Rough figures, taken from calculations and perturbed at random

approximate HSE gives a nitrogen–nitrogen defect pair (N_{O}–N_{O}) in monoclinic hafnium oxide (P2_1/c) a binding energy Eb (energy cost of separating the pair) for N_{O}^{-} + N_{O}^{2+} ⇌ (N_{O}–N_{O})^{+} of 2.49 eV.
approximate HSE gives an yttrium–vacancy defect pair (Y_{Zr}–Vac_{O}) in HZO (Pc) (ordered mixed crystal) an E(+/0) - E_VBM of 4.36 eV.
approximate HSE predicts that a sulfur–carbon defect pair (S_{Si}–C_{i}) in silicon (remark: S_Si–C_i(0) can rearrange into a lower defect; S_Si–C_i(0) has rearranged away from the named sites; S_Si–C_i can rearrange into a lower defect) has a binding energy Eb (energy cost of separating the pair) for Fermi energy at the conduction band edge of 2.5 eV.
approximate HSE gives a magnesium–hydrogen defect pair (Mg_{Ga}–H_{i}) in beta-gallium oxide a binding energy Eb (energy cost of separating the pair) for Mg_{Ga}^{-} + H_{i}^{+} ⇌ (Mg_{Ga}–H_{i})^{0} of 0.92 eV.
approximate r²SCAN predicts that oxygen-vacancy-assisted migration of oxygen-site nitrogen in α-quartz silica (singly negative) (remark: At the highest saddle the closed shell isn't the lowest electronic state) has a migration energy (Em) parallel to [0 0 1] of 4.22 eV.
approximate HSE predicts that an arsenic–oxygen defect pair (As_{C}–O_{C}) in cubic diamond (carbon) has a binding energy Eb (energy cost of separating the pair) for As_{C}^{+} + O_{C}^{0} ⇌ (As_{C}–O_{C})^{+} of 1.08 eV.
approximate HSE predicts that a carbon–nitrogen defect pair (C_{O}–N_{O}) in corundum (alumina) has an E(-/2-) - E_VBM of 4.76 eV.
approximate HSE gives diffusion of interstitial beryllium in bixbyite indium oxide (doubly positive) a three-dimensional migration energy of 1.84 eV.
approximate HSE gives a germanium–phosphorus defect pair (Ge_{Si}–P_{C}) in 4H-silicon carbide a binding energy Eb (energy cost of separating the pair) for Fermi energy at the valence band edge of -0.16 eV.
approximate r²SCAN predicts that W migration by the interstitial mechanism in GaAs (F-43m) (zinc-blende, charge +2, unpaired electrons: 2) (remark: The search reached its limit of time before it had tried every likely hop, so a lower path is likelier than usual; If the spin changes on the way, to 4 unpaired electrons, the barrier in r2SCAN could be as low as 1.17 eV; If the spin changes on the way, to 4 unpaired electrons, the barrier in HSE06 could be as low as 1.24 eV) has a three-dimensional migration energy of 1.71 eV.
approximate HSE predicts that a carbon–indium defect pair (C_{Ga}–In_{Ga}) in gallium nitride has a binding energy Eb (energy cost of separating the pair) for Fermi energy at mid-gap of 0.09 eV.
approximate HSE predicts that In on Ge's site next to N on Ge's site in diamond-cubic Ge (Fd-3m) has a binding energy Eb (energy cost of separating the pair) for Fermi energy at the valence band edge of 1.2 eV.
approximate HSE predicts that Ti on Al's site next to Zn on Al's site in wurtzite AlN (P63mc) has an E(+/0) - E_VBM of 0.4 eV.
approximate r²SCAN predicts that diffusion of interstitial sulfur in β-silicon nitride (doubly negative) has a migration energy (Em) parallel to [0 0 1] of 0.24 eV.
approximate HSE gives a hydrogen–hydrogen defect pair (H_{i}–H_{i}) in cuprite (cuprous oxide) a binding energy Eb (energy cost of separating the pair) for H_{i}^{0} + H_{i}^{0} ⇌ (H_{i}–H_{i})^{0} of 1.37 eV.
approximate HSE gives a fluorine–nitrogen defect pair (F_{O}–N_{O}) in cubic scandium oxide (Ia-3) an E_CBM - E(3+/2+) of 3.63 eV.
approximate r²SCAN predicts that diffusion of interstitial indium in fluorite-type calcium fluoride (singly positive) (remark: r2SCAN's barrier changed by -0.34 eV from the smaller supercell to the larger, so it may not be converged in the cell's size) has a three-dimensional migration energy of 1.65 eV.